Approximate values from a learned model for real and hypothetical materials (not calculations):

compound & space group & system & method & remark & result \\
\hline
Rh₂NbGa & I4/mmm & (114) surface plane & ML-RPBE & - & ΔE_OH* (RPBE) -1.0 eV \\
CaLaYAg2O5 & P21/c & - & ML-HSE06 & - & estimated Eg 3.5 eV \\
HfSe₂ & P-3m1 & Nb_Hf defect & ML-r2SCAN+rVV10 with HSE06 band edges & further charges may be stable & charge-state transition level (1+/0) referenced to the VBM 0.5 eV \\
Y2SbS5 & P-1 & - & ML-r2SCAN+rVV10 & - & formation energy -1.6 eV atom⁻¹ \\
AgBiSe2 & R-3m & Sb on Bi's site & ML-HSE06 & further charges may be stable & acceptor ionization energy (0/1−) 0.5 eV \\
a-GeSbTe (atomic ratio Ge:Sb:Te = 42:24:34) & - & - & ML-r2SCAN+rVV10 & a learned potential made the glass & mass per unit volume 5.7 g/cm^3 \\
Ge₃ZrO₈ & P-1 & (102) surface plane, from the bulk band edges & ML-r2SCAN & - & IP 7.9 eV \\
amorphous Te13Ga9Sb10Se68 & - & - & ML-r2SCAN+D3 & a learned potential made the glass & estimated band gap excluding tail states 1.1 eV \\